Surrogate-model predictions

Q: What does estimated HSE06 give for the nearest-neighbour pair of Fe substituting for Hf and the Mg-on-Hf substitution in monoclinic HfO2 (remark: shallow levels aren't counted)?
A: The transition level for +1/0 relative to the VBM is 0.6 eV.

Q: What does surrogate HSE06 give for the Sc_Si-O_i complex in beta-Si3N4 [P63/m]?
A: The binding energy (positive if they attract) (Sc_Si(0) + O_i(+1) → Sc_Si–O_i(+1)) is 1.3 eV.